Machine-learning estimates, not calculations

At the ML-estimated r2SCAN+rVV10 level, the FePd(101)/CdTe(111)B interface (remark: this method failed a lab check: work of separation) shows a work of separation of 1.5 J/m².

At the ML-estimated r2SCAN+rVV10 level, the hexagonal CdSe(11-20)/CaGeN2(110) interface shows a work of separation of 0.9 J/m².

At the ML-estimated r2SCAN+rVV10 level, the TmAu(100)/ZrIr3(100) interface shows a work of separation of 4.5 J/m².

At the ML-estimated r2SCAN+rVV10 level, the MgAl2O4(100)/AgLaOS(102) interface shows a work of separation of 1.7 J/m².

According to ML-estimated r2SCAN+rVV10, the MgF2(101)/ScAlO3(001) interface has a work of separation of 1.2 J/m².

According to ML-estimated r2SCAN+rVV10, the PdCoO2(0001)/rhombohedral CuAlO2(11-20) interface (remark: this method failed a lab check: work of separation) has a work of separation of 2.3 J/m².

At the ML-estimated r2SCAN+rVV10 level, P63/mmc NiAs(10-11) on P-6m2 NbN(10-10) shows a work of separation of 1.8 J/m².

According to ML-estimated r2SCAN+rVV10, the NiSi(111)/AgGaTe2(110) interface (remark: this method failed a lab check: work of separation) has a work of separation of 1.5 J/m².